A fitted model's guesses for materials that may not exist (not calculations).

[ML-DFT-r2SCAN] amorphous Ti₀.₇Ge₀.₂₂Al₀.₀₆La₀.₀₂O₁.₉₆ (remark: a learned potential made the glass): static dielectric constant ε0 = 20.4
[ML-r2SCAN+rVV10 with HSE06 band edges] film of TiN(001) on rhombohedral trifluoride-type AlF₃(112̄0): barrier height ΦBn = 1.51 eV
[ML-DFT-r2SCAN] tetragonal Hf₃Al₂ (P4₂/mnm): resistivity ρ at 300 K = 121 μΩ-cm
[ML-DFT-r2SCAN] triclinic C₁₀H₁₇N₇O₂ (P1̄): average electron effective mass = 6.8 m₀